{"formula": "NbRh on top of Cd2SeTe (110)", "xc": "ML-r²SCAN", "interface energy [J/m2]": 0.77}
{"formula": "YIn on GaN(000-1)", "xc": "ML-r²SCAN", "interface energy [J/m2]": 0.36}
{"formula": "Ti3Pd5 on top of ZnS (110)", "xc": "ML-r²SCAN", "interface energy [J/m2]": 0.40}
{"formula": "NbN on Si(001)", "xc": "ML-r²SCAN", "interface energy [J/m2]": 0.56}
{"formula": "TaCr2 on top of Ge (111)", "xc": "ML-r²SCAN", "interface energy [J/m2]": 0.95}
{"formula": "NbPtSi on top of InAlAs2 (001)", "xc": "ML-r²SCAN", "interface energy [J/m2]": 1.23}
{"formula": "VPt on Ga2AsSb(110)", "xc": "ML-r²SCAN", "interface energy [J/m2]": 0.69}
{"formula": "TaV2 on top of β-Ga2O3 (-201)", "xc": "ML-r²SCAN", "interface energy [J/m2]": -1.90}
{"formula": "Mg2La on top of GaSb (110)", "xc": "ML-r²SCAN", "interface energy [J/m2]": -1.17}
{"formula": "MoN on top of Ga2AsSb (001)", "xc": "ML-r²SCAN", "interface energy [J/m2]": -2.35}
{"formula": "PdGe on top of O-terminated diamond (110)", "xc": "ML-r²SCAN", "interface energy [J/m2]": 1.29}
{"formula": "InBi on InAs(001)", "xc": "ML-r²SCAN", "interface energy [J/m2]": 0.40}